Output of a DFT surrogate (not calculations):

| compound | space group | method | plasma frequency ωp [eV] |
|---|---|---|---|
| Y2RuIr3Si4 | Pm | ML-DFT (r2SCAN) | 3.83 |
| intermetallic Th₄Zn₅Na₂ | P2/m, no. 10 | ML-DFT (r2SCAN) | 2.51 |
| TiIrBe4 | F-43m | ML-DFT (r2SCAN) | 3.04 |
| yttrium thorium molybdenum carbide Y₂ThMoC₃ | Pm, no. 6 | ML-DFT (r2SCAN) | 2.29 |
| iron telluride Fe₂Te₅ | C2/c, no. 15 | ML-DFT (r2SCAN) | 1.52 |
| intermetallic Ti₃Nb₂In₃ | Immm, no. 71 | ML-DFT (r2SCAN) | 2.44 |
| Mn2Ir6Ga | Fm-3m | ML-DFT (r2SCAN) | 3.77 |
| intermetallic SrLaRu₂Rh₂ | Cm, no. 8 | ML-DFT (r2SCAN) | 3.14 |
| intermetallic Sr₂LaAl₉ | R3̄m, no. 166 | ML-DFT (r2SCAN) | 3.77 |
| CaSc₆Cu₂Sn₁₃Pd₄ | P1̄, no. 2 | ML-DFT (r2SCAN) | 3.18 |
| scandium palladium silicide ScPdSi₂ | Cmcm, no. 63 | ML-DFT (r2SCAN) | 4.33 |
| HfZr2NbAl2C2 | Pn-3 | ML-DFT (r2SCAN) | 2.94 |
| intermetallic Y₃NiZn₃ | C2/m, no. 12 | ML-DFT (r2SCAN) | 2.82 |
| intermetallic Pd₅Zr₄In | P4/mmm, no. 123 | ML-DFT (r2SCAN) | 4.52 |
| intermetallic TaNb₂Au | P4/nmm, no. 129 | ML-DFT (r2SCAN) | 4.96 |
| Pd8AgCu2 | Immm | ML-DFT (r2SCAN) | 4.37 |
| yttrium nickel lanthanum silicide Y₂Ni₃LaSi₄ | P4̄m2, no. 115 | ML-DFT (r2SCAN) | 3.77 |
| Y₆Si₂BiSe₃ | C2/m, no. 12 | ML-DFT (r2SCAN) | 3.04 |
| AgAu7Ga2Sn2 | I4/mmm | ML-DFT (r2SCAN) | 6.09 |
| Sc2BaSe | Fm-3m | ML-DFT (r2SCAN) | 2.29 |
| intermetallic Zr₄InGa₁₆Rh | P4/mmm, no. 123 | ML-DFT (r2SCAN) | 4.73 |
| ZrIn₆Cu₂Ge₃Pt₃ | C2/m, no. 12 | ML-DFT (r2SCAN) | 4.15 |
| Ca4Ga3Si | Pmm2 | ML-DFT (r2SCAN) | 2.83 |
| Zr₄Ge₅As | Cmcm, no. 63 | ML-DFT (r2SCAN) | 3.16 |